Neural-network predictions for real and hypothetical materials (not calculations)

Formula & Symmetry & Theory & Result \\
\hline
monoclinic ordered GeTe0.75Se0.25 & No. 6 & ML-r2SCAN and r2SCAN+rVV10 & clamped-ion dielectric permittivity ε(∞) 27.8 \\
rhombohedral NiSc3O6 & No. 148 & ML-HSE & clamped-ion dielectric permittivity ε(∞) 4.63 \\
tetragonal La4Sn2O7Se3 & No. 141 & ML-HSE & clamped-ion dielectric permittivity ε(∞) 5.34 \\
monoclinic ScInAl2O6 & No. 11 & ML-r²SCAN & clamped-ion dielectric permittivity ε(∞) 3.89 \\
monoclinic CsYTeSeO8 & No. 8 & ML-HSE & clamped-ion dielectric permittivity ε(∞) 2.88 \\
monoclinic CsGaS2 & No. 15 & ML-HSE & clamped-ion dielectric permittivity ε(∞) 3.64 \\
monoclinic CoSb4Te2S5 & No. 4 & ML-r²SCAN & r2SCAN electronic dielectric constant 15.7 \\
trigonal ordered Sr2.5Ca0.5Ti2O7 & No. 164 & ML-r²SCAN & clamped-ion dielectric permittivity ε(∞) 5.04 \\
orthorhombic Na2SiS3 & No. 36 & ML-r2SCAN and r2SCAN+rVV10 & clamped-ion dielectric permittivity ε(∞) 3.63 \\
cubic Rb2LiAlF6 & No. 225 & ML-r²SCAN & clamped-ion dielectric permittivity ε(∞) 2.11 \\
monoclinic AgZnAlTe3 & No. 8 & ML-r²SCAN & r2SCAN electronic dielectric constant 7.82 \\
hexagonal AlVN2 & No. 194 & ML-HSE & clamped-ion dielectric permittivity ε(∞) 11.6 \\
orthorhombic Dy3Sb3O8 & No. 36 & ML-r2SCANh & clamped-ion dielectric permittivity ε(∞) 5.18 \\
Co2Tl2O7 & I41/amd & ML-r2SCAN+U and HSE06 & clamped-ion dielectric permittivity ε(∞) 9.7 \\
hexagonal Rb6HgS4 & No. 186 & ML-r²SCAN & r2SCAN electronic dielectric constant 3.63 \\
Ba3SrNb2O9 & P63/mmc & ML-r²SCAN & clamped-ion dielectric permittivity ε(∞) 3.90 \\
cubic Sr6ZrTe8 & No. 225 & ML-HSE & clamped-ion dielectric permittivity ε(∞) 5.77 \\
tetragonal Cs2SeCl4 & No. 123 & ML-HSE & clamped-ion dielectric permittivity ε(∞) 2.80 \\
Li21La4Ag3As12 & Pnma & ML-r²SCAN & clamped-ion dielectric permittivity ε(∞) 10.2 \\
rhombohedral Al2In4Se3O6 & No. 160 & ML-r²SCAN & clamped-ion dielectric permittivity ε(∞) 5.42 \\
trigonal GaZrTaO6 & No. 150 & ML-HSE & clamped-ion dielectric permittivity ε(∞) 4.46 \\
monoclinic LaMo2O7F & No. 13 & ML-HSE & clamped-ion dielectric permittivity ε(∞) 3.48 \\
monoclinic YInTe2 & No. 10 & ML-r2SCAN and r2SCAN+rVV10 & clamped-ion dielectric permittivity ε(∞) 10.3 \\
Sm2MgPtO6 & Cm & ML-HSE & clamped-ion dielectric permittivity ε(∞) 4.52 \\